Neural-network predictions for known or invented materials

We ran ML-r2SCAN+rVV10 on the (215) surface of HfGe2O6 (I41/amd) and found that its valence band maximum below the vacuum level is 7.6 eV.